Surrogate-model predictions (not simulated directly):

formula  space group  system  functional  remark  result
GaP (gallium phosphide)  P63mc  Ga-site Sc (ScGa)  ML-DD-RSH-CAM  further charges may be stable  (+1/0) donor level below the conduction band 2.58 eV
glassy SiCNH (atomic ratio Si:C:N:H = 23:20:12:45, ρ = 2.344 g/cm³)  -  -  ML-r2SCAN with HSE06's shift  a learned potential made the glass; this method failed a lab check  refractive index n at λ = 633 nm 2.134
Nb2RhIrN2 (niobium rhodium iridium nitride)  Pmmm  -  ML-r2SCAN  -  σ_abs/V for a small spherical nanoparticle in water at λ = 400–700 nm 11.6 μm²/μm³
intermetallic ScNbGa  P4/nmm  -  ML-r2SCAN  -  density ρ 5.94 g/cm^3